Q: What does ML-r²SCAN give for a-Lu2O3–La2O3–Al2O3 (53 mol% Lu2O3, 34 mol% La2O3, 13 mol% Al2O3) (remark: a learned potential made the glass)?
A: The static relative permittivity is 18.1.

Task: estimate the ML-r²SCAN and r²SCAN+rVV10 result for Sr3Ge9O14 in Pca21.
Answer: high-frequency dielectric constant 4.27

Q: What does ML-r²SCAN give for amorphous Si41Al31Ta28 oxynitride with 15% N (remark: a learned potential made the glass)?
A: The form. energy is -2.64 eV atom⁻¹.

Q: What does ML-HSE06 give for Zr(CO3)(OH)2 in P2_1, No. 4?
A: The predicted VBM–CBM gap is 5.74 eV.

Q: What does ML-GGA-PBEsol give for GaCu2Al7 in P4/mnc, No. 128?
A: The electron-phonon resistivity at 300 K is 11.0 μΩ cm.

Task: estimate the ML-r²SCAN result for YRh6As4 in P-6m2.
Answer: predicted VBM–CBM gap 0.00 eV

Task: estimate the ML-r²SCAN with HSE06 band edges result for the PtSn2–c-BN (001) interface (remark: this method failed a lab check).
Answer: Φ_Bn 3.17 eV

Q: What does ML-r²SCAN give for a-Ge22P8Te29Se41 (at.%) (remark: a learned potential made the glass)?
A: The static relative permittivity is 13.5.

Task: estimate the ML-r²SCAN result for a-W10As12Te6Se72 (at.%) (remark: a learned potential made the glass).
Answer: static relative permittivity 11.1

Task: estimate the ML-r²SCAN result for Zr8CoNi5Pd3Pb8 in R3m, No. 160.
Answer: Drude plasma energy ħΩ_p 1.36 eV

Q: What does ML-r²SCAN give for YTi2Sc4 in I4/mmm, No. 139?
A: The predicted VBM–CBM gap is 0.00 eV.

Q: What does an ML model of a dielectric-dependent hybrid+SOC give for the interface of BaSnxGe1−xO3 (x = 0.5) with SrHfxTi1−xO3 (x = 0.5), strained to Ba0.5Sr0.5Zr0.5Ti0.5O3 (001) (remark: this method failed a lab check)?
A: The band offset CBM(SrHf0.5Ti0.5O3) − CBM(BaSn0.5Ge0.5O3) is 2.75 eV.